Estimates, from a fitted model

Columns: ML-estimated fundamental gap [eV]; ML-estimated room-temperature thermal conductivity [W/(m K)]; ML-estimated Hill shear modulus [GPa]
Ca2In2O5: 3.6 4.4 47.4
Cu0.0094Tl0.0006Bi2Se2S: 0.45 0.9 21.0
LuTeBr: 2.3 2.0 15.0
ZnBe2N2: 3.6 13 110
Pt3La4S6O6: 1.5 3.2 42.0
BiCu2BaAs8Se6: 1.0 0.67 17.7
MnNa2GeS4: 2.7 1.8 14.3
SrFePO4F1.8Br0.2: 2.5 2.6 38.6
BeSiSb2: 1.2 38 42.5
Bi0.7Dy0.3VO4: 2.6 1.6 37.8
Pr0.75Gd0.25Mo16O44 (space group R-3, #148): 1.4 2.7 27.3
La0.97Nd0.03SO: 2.6 2.4 42.3
Cs2TiBr5.4Cl0.6 (space group Fm-3m, #225): 1.7 0.42 6.8
GaCd2CuSe4 (space group F-43m, #216): 1.4 2.8 20.7
GeI1.2Br0.8: 2.5 0.9 9.8
Ca3Se4: 1.9 1.7 23.7
CrAu2S2: 0.9 2.0 27.8
Cl6Pb4S: 3.1 0.44 12.6
La2Ga0.33In0.92Er0.08S5: 2.4 1.0 29.0
SrMg1.84Zn0.16P2 (space group P-3m1, #164): 2.1 4.3 41.4
PbCrAgSe3: 0.52 0.48 22.5
Pr3W(IO2)3: 2.7 1.2 31.0
NdRb2KCl6: 6.2 0.9 8.3
Ag2HgGe0.85Si0.15S4: 1.9 0.41 17.4